Estimates, from a fitted model

# ML-estimated formation energy [eV atom⁻¹]; ML-estimated rigidity modulus [GPa]; ML-estimated melting point [K]
Sr$_{3}$N$_{2}$ (strontium nitride) (Ia$\bar{3}$) -0.69, 27, 1529
Sr$_{3}$Sn$_{3}$HgPd$_{3}$Rh$_{3}$ -0.65, 33, 1355
GdAs$_{2}$ (Fd$\bar{3}$m) -1.06, 43, 1604
C$_{15}$Mn$_{35}$Ni$_{50}$ -0.14, 67, 1445
GeMoO$_{4}$ -1.97, 110, 1532
Rb$_{2}$Mg$_{3}$Se$_{4}$ -1.51, 13, 1392
Ho2Ru2S7 -1.32, 54, 1613
I$_{5}$P -0.08, 4.8, 381
Ca2Ge2MgO7 -2.73, 24, 1631
B4.222C0.96Rh0.04 -0.12, 180, 2610
Zr$_{4}$Tl$_{2}$O$_{9}$ -3.11, 47, 1808
GdNb 0.00, 30, 1648
GdCrBr$_{3}$Cl$_{3}$ -1.74, 10, 809
NiAsO$_{5}$H$_{3}$ (P$\bar{1}$) -1.26, 34, 952
Zn$_{7}$O$_{3}$ -0.85, 27, 1007
Mn3TlS2 -0.64, 26, 1243
Pt$_{3}$Sb$_{4}$ -0.46, 36, 1206
Ca3Pd2S12Se2Te3 -0.67, 15, 854
Yb2Ni2B -0.44, 39, 1339
Li$_{2}$SbCF$_{10}$ -2.49, 10, 476
Gd$_{5}$In$_{3}$ -0.55, 26, 1533
Sr3TaF11 -3.96, 29, 1120
SrFe$_{3}$TePd$_{3}$O$_{10}$ -1.48, 55, 1404
ZnCO$_{2}$ -1.35, 24, 998